Li2CuPdO4 [P2/m], T/K = 300
functional: ML-DFT-r2SCAN
phonon thermal conductivity of the isotopically pure crystal: 7.5 W m⁻¹ K⁻¹

MgYAgTe3 [Cmcm], T/K = 300
functional: ML-r2SCAN+rVV10
phonon thermal conductivity of the isotopically pure crystal: 0.91 W m⁻¹ K⁻¹